# Machine-learning estimates for known or invented materials

[ML-r2SCAN+rVV10] amorphous Sb54As18Al28 (remark: a learned potential made the glass): Young's modulus (Y) = 48 GPa
[ML-r2SCAN+rVV10] amorphous La0.36Zr0.34Hf0.3O0.854N0.644 (remark: a learned potential made the glass): Young's modulus (Y) = 111 GPa
[ML-r2SCAN+rVV10] amorphous (Al2O3)0.81(Y2O3)0.19 (remark: a learned potential made the glass): Young's modulus (Y) = 140 GPa
[ML-r2SCAN+rVV10] a-Si0.75Al0.2Mg0.05O1.85 (remark: a learned potential made the glass): Young's modulus (Y) = 75 GPa